orthorhombic Hf2N2Se in #71
functional: ML-r2SCAN
electron polaron effective mass: 0.7 m₀

rhombohedral Sr20As9P3F4 in #148
functional: ML-r2SCAN
electron polaron effective mass: 0.31 m₀

AgZn2FeS4 in I-42m
functional: ML-r2SCAN
electron polaron effective mass: 1.7 m₀

rhombohedral calcium hexafluoroplumbate(IV) in #148
functional: ML-r2SCAN
electron polaron effective mass: 3.8 m₀